{"formula": "monoclinic Sc₄Ta₅Ga₅Si₄Ni₁₁", "sg": "C2/m, no. 12", "xc": "ML-r2SCAN meta-GGA", "elastic constant C11 [GPa]": 300}
{"formula": "BiMgBS4", "sg": "Fm-3m", "xc": "ML-r2SCAN+rVV10", "elastic constant C11 [GPa]": 101}
{"formula": "ZrNbGeC", "sg": "Cmc21", "xc": "ML-r2SCAN meta-GGA", "elastic constant C11 [GPa]": 266}
{"formula": "orthorhombic DyWBe₄ intermetallic", "sg": "Pbam, no. 55", "xc": "ML-r2SCAN meta-GGA", "elastic constant C11 [GPa]": 260}
{"formula": "monoclinic In₃Ag₄Au₂ intermetallic", "sg": "Pm, no. 6", "xc": "ML-r2SCAN meta-GGA", "elastic constant C11 [GPa]": 121}
{"formula": "orthorhombic tin hafnium sulfide (SnHfS₄)", "sg": "Pmmm, no. 47", "xc": "ML-r2SCAN+rVV10", "elastic constant C11 [GPa]": 128}
{"formula": "Mg4TiVZnSn2N", "sg": "P4mm", "xc": "ML-r2SCAN meta-GGA", "elastic constant C11 [GPa]": 144}
{"formula": "triclinic calcium manganese iridium boride (Ca₃Mn₂Ir₂B₁₂)", "sg": "P1, no. 1", "xc": "ML-r2SCAN+U", "elastic constant C11 [GPa]": 386}
{"formula": "orthorhombic Sc₆MnGa₅ intermetallic", "sg": "Immm, no. 71", "xc": "ML-r2SCAN meta-GGA", "elastic constant C11 [GPa]": 139}
{"formula": "Ca9Ta2O(CN2)N8", "sg": "P-1", "xc": "ML-r2SCAN meta-GGA", "elastic constant C11 [GPa]": 169}
{"formula": "monoclinic nickel palladium silicide (NiPd₃Si₄)", "sg": "P2₁/m, no. 11", "xc": "ML-r2SCAN meta-GGA", "elastic constant C11 [GPa]": 249}
{"formula": "tetragonal dysprosium silver germanide (DyAg₂Ge₂)", "sg": "I4/mmm, no. 139", "xc": "ML-r2SCAN meta-GGA", "elastic constant C11 [GPa]": 145}
{"formula": "tetragonal ZnTe₇S₉", "sg": "P4/mmm, no. 123", "xc": "ML-r2SCAN meta-GGA", "elastic constant C11 [GPa]": 59}
{"formula": "monoclinic yttrium sodium lead sulfide (YNaPbS₃)", "sg": "P2₁/m, no. 11", "xc": "ML-r2SCAN meta-GGA", "elastic constant C11 [GPa]": 73}
{"formula": "hexagonal lutetium cadmium phosphide (Lu₂Cd₁₂P₇)", "sg": "P-6, no. 174", "xc": "ML-r2SCAN meta-GGA", "elastic constant C11 [GPa]": 112}
{"formula": "triclinic CsSO₄F", "sg": "P-1, no. 2", "xc": "ML-r2SCAN meta-GGA", "elastic constant C11 [GPa]": 26}
{"formula": "orthorhombic CaInAg₆ intermetallic", "sg": "Amm2, no. 38", "xc": "ML-r2SCAN meta-GGA", "elastic constant C11 [GPa]": 109}
{"formula": "hexagonal magnesium zirconium carbide (MgZr₂C₆)", "sg": "P6/mmm, no. 191", "xc": "ML-r2SCAN meta-GGA", "elastic constant C11 [GPa]": 463}
{"formula": "hexagonal GeBiMo₁₀", "sg": "P-6m2, no. 187", "xc": "ML-r2SCAN meta-GGA", "elastic constant C11 [GPa]": 380}
{"formula": "monoclinic ruthenium germanide (Ru₇Ge₃)", "sg": "C2/m, no. 12", "xc": "ML-r2SCAN meta-GGA", "elastic constant C11 [GPa]": 417}
{"formula": "monoclinic Cu₂CSe₃", "sg": "P2, no. 3", "xc": "ML-r2SCAN meta-GGA", "elastic constant C11 [GPa]": 93}
{"formula": "CaTi6N3S6", "sg": "C2/m", "xc": "ML-r2SCAN meta-GGA", "elastic constant C11 [GPa]": 205}
{"formula": "orthorhombic LaMnNi₂ intermetallic", "sg": "Cmcm, no. 63", "xc": "ML-r2SCAN meta-GGA", "elastic constant C11 [GPa]": 132}
{"formula": "tetragonal manganese cobalt germanide (Mn₂CoGe)", "sg": "P4/mmm, no. 123", "xc": "ML-r2SCAN meta-GGA", "elastic constant C11 [GPa]": 192}
{"formula": "Fe2CoPd", "sg": "P4/mmm", "xc": "ML-r2SCAN meta-GGA", "elastic constant C11 [GPa]": 261}
{"formula": "Bi4FeAl3O12", "sg": "P4/mnc", "xc": "ML-r2SCAN+U and HSE06", "elastic constant C11 [GPa]": 288}
{"formula": "triclinic MnGa₂Te₃S", "sg": "P1, no. 1", "xc": "ML-r2SCAN+rVV10", "elastic constant C11 [GPa]": 55}
{"formula": "Hf5Te", "sg": "C2/m", "xc": "ML-r2SCAN meta-GGA", "elastic constant C11 [GPa]": 148}
{"formula": "triclinic AuSe₂F₅", "sg": "P-1, no. 2", "xc": "ML-r2SCAN+U+rVV10", "elastic constant C11 [GPa]": 36}
{"formula": "tetragonal Ti₃Zn₄GeO₄", "sg": "P4/mmm, no. 123", "xc": "ML-r2SCAN meta-GGA", "elastic constant C11 [GPa]": 262}
{"formula": "rhombohedral magnesium strontium sulfide (MgSrS₂)", "sg": "R3m, no. 160", "xc": "ML-r2SCAN meta-GGA", "elastic constant C11 [GPa]": 93}
{"formula": "CeNiZn2", "sg": "Cmcm", "xc": "ML-r2SCAN meta-GGA", "elastic constant C11 [GPa]": 131}